formula & system & theory & remark & (+/0) defect level above the top of the valence band [eV] \\
\hline
orthorhombic AlLi$_3$F$_6$ & S dopant on a F site & ML-r2SCAN with HSE06 band edges & further charges may be stable & 3.95 \\